Estimates for ideal, clean interfaces

We ran ML-estimated r²SCAN+rVV10 on orthorhombic NiSi (011)/tetragonal RbAlF4 (100) (remark: this method failed a lab check: work of separation) and found that its work per unit area to separate the interface into two free surfaces is 0.6 J m-2.
When cubic LuIr2 (100)/hexagonal Ru (10-10) is calculated with ML-estimated r²SCAN+rVV10, the work per unit area to separate the interface into two free surfaces is 4.41 J m-2.
We ran ML-estimated r²SCAN+rVV10 on hexagonal ZrTe (10-11)/cubic MgAu (110) and found that its work per unit area to separate the interface into two free surfaces is 1.84 J m-2.
We ran ML-estimated r²SCAN+rVV10 on Fm-3m CdO(100) on P-4m2 InGaAs2(112) [zincblende (110)] and found that its work per unit area to separate the interface into two free surfaces is 0.7 J m-2.
When hexagonal Zr5Al3C (0001)/orthorhombic TiGe2 (001) is calculated with ML-estimated r²SCAN+rVV10, the work per unit area to separate the interface into two free surfaces is 3.2 J m-2.
We ran ML-estimated r²SCAN+rVV10 on Sr (001)/ZrC (110) (remark: this method has passed no lab check, and failed one on pairs that react) and found that its reversible work per unit area to separate the interface into two free surfaces is 2.16 J m-2.
We ran ML-estimated r²SCAN+rVV10 on tetragonal TiAlN2 (001) [rock salt (100)]/cubic MgRh2O4 (100) (remark: this method failed a lab check: work of separation) and found that its work per unit area to separate the interface into two free surfaces is 3.99 J m-2.
We ran ML-estimated r²SCAN+rVV10 on V (110)/B-terminated HfB2 (0001) (remark: this method has passed no lab check, and failed one on pairs that react) and found that its reversible work per unit area to separate the interface into two free surfaces is 6.69 J m-2.
We ran ML-estimated r²SCAN+rVV10 on cubic Pt (100)/cubic Nb (110) and found that its work per unit area to separate the interface into two free surfaces is 6.39 J m-2.
When cubic PbTiO3 (110)/tetragonal ZnGeAs2 (110) is calculated with ML-estimated r²SCAN+rVV10, the work per unit area to separate the interface into two free surfaces is 1.2 J m-2.
We ran ML-estimated r²SCAN+rVV10 on HfO2 (010) [Pbca]/tetragonal Bi2MgO6 (101) and found that its work per unit area to separate the interface into two free surfaces is 2.83 J m-2.
We ran ML-estimated r²SCAN+rVV10 on tetragonal RuO2 (100)/cubic NbO (100) and found that its work per unit area to separate the interface into two free surfaces is 4.65 J m-2.
We ran ML-estimated r²SCAN+rVV10 on P63/mmc Nb2AlC(0001) on P63/mmc Na3Sb(0001) (remark: this method failed a lab check: work of separation) and found that its work per unit area to separate the interface into two free surfaces is 1.39 J m-2.
We ran ML-estimated r²SCAN+rVV10 on cubic Xe (100)/cubic ZnSe2 (110) and found that its work per unit area to separate the interface into two free surfaces is 0.19 J m-2.
When hexagonal ZrTe (11-20)/cubic LaTe (100) is calculated with ML-estimated r²SCAN+rVV10, the work per unit area to separate the interface into two free surfaces is 0.98 J m-2.
When hexagonal ZrTe (10-11)/cubic DyH2 (111) is calculated with ML-estimated r²SCAN+rVV10, the work per unit area to separate the interface into two free surfaces is 1.66 J m-2.
We ran ML-estimated r²SCAN+rVV10 on AgMg(110) on LaScO3(010) (orthorhombic perovskite structure) (remark: this method failed a lab check: a work of adhesion's change between two substrates) and found that its reversible work per unit area to separate the interface into two free surfaces is 1.55 J m-2.
When Fm-3m HfC(100) on I4/mmm Rb2CaH4(001) is calculated with ML-estimated r²SCAN+rVV10 (remark: this method failed a lab check: work of separation), the work per unit area to separate the interface into two free surfaces is 0.52 J m-2.
We ran ML-estimated r²SCAN+rVV10 on cubic Si (100)/tetragonal CdGeAs2 (100) and found that its work per unit area to separate the interface into two free surfaces is 1.57 J m-2.
When cubic CoSi2 (110)/cubic NiMnSb (110) is calculated with ML-estimated r²SCAN+rVV10, the work per unit area to separate the interface into two free surfaces is 2.74 J m-2.
We ran ML-estimated r²SCAN+rVV10 on Hf (0001)/YAlO3 (001) (remark: this method failed a lab check: a work of adhesion's change between two substrates) and found that its reversible work per unit area to separate the interface into two free surfaces is 2.44 J m-2.
We ran ML-estimated r²SCAN+rVV10 on tetragonal In (001)/cubic BaNbO3 (100) and found that its work per unit area to separate the interface into two free surfaces is 1 J m-2.
When orthorhombic TaB (010)/tetragonal Hf3Ge2 (100) is calculated with ML-estimated r²SCAN+rVV10, the work per unit area to separate the interface into two free surfaces is 4.66 J m-2.
When cubic CoSi2 (110)/cubic PrH2 (110) is calculated with ML-estimated r²SCAN+rVV10, the work per unit area to separate the interface into two free surfaces is 2.75 J m-2.